## Ti₂VPd [Cmcm]
ML-DFT (r2SCAN) results
estimated band gap: 0.0 eV

## ZrSe bilayer (space group No. 194)
ML-r2SCAN+rVV10 results
remark: this method failed a lab check
work of separation: 0.48 J/m²